Task: estimate the ML-HSE06 hybrid DFT result for NbIn2Ge2SbO12(01-1) (#2) (from the bulk band edges).
Answer: ionization potential 8.9 eV

Q: What does ML-r2SCAN+rVV10 give for Ti2FeNiBi2(001) (#122) (from the bulk band edges)?
A: The ionization potential is 4.0 eV.

Q: What does ML-HSE06 hybrid DFT give for the (110) surface of KNaTiO3 (C2/c) (from the bulk band edges)?
A: The ionization potential is 5.0 eV.

Q: What does ML-r2SCAN+rVV10 give for the (111) surface of Na2TlSb (Fm-3m) (from the bulk band edges)?
A: The ionization potential is 3.0 eV.

Task: estimate the ML-r2SCAN meta-GGA result for Li5NbTe5(110) (#12) (from the bulk band edges).
Answer: ionization potential 4.9 eV

Task: estimate the ML-r2SCAN+U result for Mg2NiO3(101) (#71) (from the bulk band edges).
Answer: ionization potential 5.0 eV

Q: What does ML-r2SCAN meta-GGA give for Rb2Tl2TiTe4(101) (#132) (from the bulk band edges)?
A: The ionization potential is 4.2 eV.

Task: estimate the ML-r2SCAN meta-GGA result for the (100) surface of Be2CdS3 (Fdd2) (from the bulk band edges).
Answer: ionization potential 6.4 eV

Q: What does ML-r2SCAN+rVV10 give for Rb4PbO4(101) (#14) (from the bulk band edges)?
A: The ionization potential is 3.6 eV.

Task: estimate the ML-HSE06 hybrid DFT result for Tl3PaV2Se6(203) (#12) (from the bulk band edges).
Answer: ionization potential 4.8 eV

Task: estimate the ML-r2SCAN meta-GGA result for the (010) face of SiO(SO3) (#33) (from the bulk band edges).
Answer: ionization potential 8.3 eV

Task: estimate the ML-r2SCAN meta-GGA result for SrAg2GeF8(001) (#10) (from the bulk band edges).
Answer: ionization potential 5.1 eV

Q: What does ML-r2SCAN meta-GGA give for RbSbS2(001) (#15) (from the bulk band edges)?
A: The ionization potential is 4.7 eV.

Q: What does ML-r2SCAN+rVV10 give for MgSnAsP(110) (#24) (from the bulk band edges)?
A: The ionization potential is 5.4 eV.

Task: estimate the ML-r2SCAN meta-GGA result for the (001) face of Li2AlO(BO3) (#14) (from the bulk band edges).
Answer: ionization potential 6.9 eV

Q: What does ML-HSE06 hybrid DFT give for the (0001) surface of BaZn2P2 (P-3m1) (from the bulk band edges)?
A: The ionization potential is 4.8 eV.

Task: estimate the ML-r2SCAN meta-GGA result for rubidium zinc fluoride(10-13) (#194) (from the bulk band edges).
Answer: ionization potential 7.4 eV

Q: What does ML-HSE06 hybrid DFT give for Gd3ONS2(20-1) (#12) (from the bulk band edges)?
A: The ionization potential is 5.8 eV.

Q: What does ML-r2SCAN meta-GGA give for the (010) surface of La2BeSi3As8 (Pna21) (from the bulk band edges)?
A: The ionization potential is 5.0 eV.

Q: What does ML-r2SCAN+rVV10 give for Ba2SiTe2Se2(10-1) (#1) (from the bulk band edges)?
A: The ionization potential is 4.3 eV.

Q: What does ML-HSE06 hybrid DFT give for magnesium metagermanate(211) (#221) (from the bulk band edges)?
A: The ionization potential is 8.1 eV.

Q: What does ML-r2SCAN meta-GGA give for Rb2NiH4(100) (#136) (from the bulk band edges)?
A: The ionization potential is 3.8 eV.

Q: What does ML-r2SCAN meta-GGA give for NASICON-type BaZr4(PO4)6(10-14) (from the bulk band edges)?
A: The ionization potential is 7.5 eV.

Q: What does ML-r2SCAN meta-GGA give for Ag2In2Se3S(11-1) (#5) (from the bulk band edges)?
A: The ionization potential is 5.7 eV.

Task: estimate the ML-r2SCAN meta-GGA result for CaFe2P2(0001) (#154) (from the bulk band edges).
Answer: ionization potential 3.8 eV

Q: What does ML-r2SCAN+rVV10 give for GdAgSe2(110) (#109) (from the bulk band edges)?
A: The ionization potential is 5.0 eV.

Q: What does ML-r2SCAN meta-GGA give for Fe3Al2Si3(001) (#2) (from the bulk band edges)?
A: The ionization potential is 4.2 eV.

Task: estimate the ML-r2SCAN meta-GGA result for Zn2AlAsO6(100) (#119) (from the bulk band edges).
Answer: ionization potential 7.8 eV

Q: What does ML-r2SCAN meta-GGA give for Na2Cu2ZrS4(010) (#12) (from the bulk band edges)?
A: The ionization potential is 4.0 eV.

Task: estimate the ML-HSE06 hybrid DFT result for the (110) surface of Ga2AlTcO6 (C2/c) (from the bulk band edges).
Answer: ionization potential 6.3 eV

Task: estimate the ML-r2SCAN+U result for Ba3As2VO9(20-3) (#15) (from the bulk band edges).
Answer: ionization potential 4.1 eV

Task: estimate the ML-r2SCAN meta-GGA result for Ti2(CN2)N2(01-12) (#164) (from the bulk band edges).
Answer: ionization potential 5.5 eV